These calculated values have been blurred a little, so none is exact

approximate r2SCAN predicts that Sn diffusing interstitially in GeO2 [P4_2/mnm] (rutile, q = +2) (remark: r2SCAN's barrier changed by -0.31 eV from the smaller supercell to the larger, so it may not be converged in the cell's size; In r2SCAN, at the highest saddle, a mostly filled level lies 0.25 eV above the host's conduction edge, so with that method's gap the defect may not hold this charge there) has a migration energy for two-dimensional diffusion in the (0 0 1) plane of 2.91 eV.